Properties predicted by machine learning for possibly hypothetical materials.

With ML-DFT-r2SCAN, we obtain for tetragonal La2U2Nb2InRu9 [I-42m] an elastic tensor component C11 of 239 GPa.
Calculations on hexagonal ZrCo2Al3 [P6/mmm] with ML-DFT-r2SCAN yield an elastic tensor component C11 of 265 GPa.
With ML-DFT-r2SCAN, we obtain for triclinic FrSrHIF5 [P-1] an elastic tensor component C11 of 41 GPa.
With ML-DFT-r2SCAN, we obtain for tetragonal Y6CoSn2 [P42/mcm] an elastic tensor component C11 of 97 GPa.
With ML-DFT-r2SCAN, we obtain for tetragonal Ti3IrRu2 [P4/mmm] an elastic tensor component C11 of 409 GPa.
With ML-DFT-r2SCAN, we obtain for La2Ir4Ga3As [P-4m2] an elastic tensor component C11 of 202 GPa.
Calculations on monoclinic Ga5PtNb4 [C2/m] with ML-DFT-r2SCAN yield an elastic tensor component C11 of 242 GPa.
Calculations on Ca5O(TiO4)3 [P63/m] with ML-DFT-r2SCAN yield an elastic tensor component C11 of 155 GPa.
Calculations on orthorhombic BaMgPtSi2 [Imm2] with ML-DFT-r2SCAN yield an elastic tensor component C11 of 138 GPa.
Calculations on monoclinic Ca8Cu2Zn [C2/m] with ML-DFT-r2SCAN yield an elastic tensor component C11 of 36 GPa.
With ML-r2SCAN+U, we obtain for orthorhombic Ag2CoF5 [Pbam] an elastic tensor component C11 of 112 GPa.
Calculations on trigonal CaRhSbO6 [P-31c] with ML-DFT-r2SCAN yield an elastic tensor component C11 of 250 GPa.
Calculations on Lu3Co8Ga [P3m1] with ML-DFT-r2SCAN yield an elastic tensor component C11 of 183 GPa.
With ML-DFT-r2SCAN, we obtain for rhombohedral Y3Au2Si7 [R-3m] an elastic tensor component C11 of 168 GPa.
With ML-r2SCAN+rVV10, we obtain for MnCS4 [P-1] an elastic tensor component C11 of 71 GPa.
With ML-r2SCAN+rVV10, we obtain for triclinic C2H6K3O8As [P-1] an elastic tensor component C11 of 48 GPa.
Calculations on orthorhombic SrZn2Sb2 [Pnma] with ML-r2SCAN+rVV10 yield an elastic tensor component C11 of 79 GPa.
With ML-r2SCAN+rVV10, we obtain for monoclinic Sc4Y2SbO [P2/m] an elastic tensor component C11 of 126 GPa.
Calculations on orthorhombic Mn5Rh4Pt [Ibam] with ML-DFT-r2SCAN yield an elastic tensor component C11 of 268 GPa.
Calculations on orthorhombic Mg14MnSn [Amm2] with ML-DFT-r2SCAN yield an elastic tensor component C11 of 77 GPa.
With ML-DFT-r2SCAN, we obtain for rhombohedral InCu2Ag5Pd7 [R3] an elastic tensor component C11 of 207 GPa.
With ML-r2SCAN+U, we obtain for triclinic Mg2SnVO6 [P1] an elastic tensor component C11 of 324 GPa.
Calculations on Ta3W [R-3m] with ML-DFT-r2SCAN yield an elastic tensor component C11 of 325 GPa.
With ML-DFT-r2SCAN, we obtain for TiAuSi [P-6m2] an elastic tensor component C11 of 256 GPa.